Within ML-r²SCAN, hexagonal Cr6Cu10Ir5 (space group P63/mmc) is found to have an elastic tensor component C12 of 130 GPa.